Crystal, Space group, Case, Functional, Result
Ti₄Gd₄MgO₁₅, P-3, -, ML-DFT-r2SCAN, formation energy -3.5 eV/atom
Ag, -, dilute Nb impurity, ML-DFT-r2SCAN, heat of solution from its element 1.8 eV
ordered GaTe₀.₅Se₀.₅, P6₃mc, -, ML-GW (G0W0@r2SCAN), estimated band gap 1.6 eV
MnPd5S, P4/mmm, -, ML-DFT-r2SCAN, plasma frequency 3.3 eV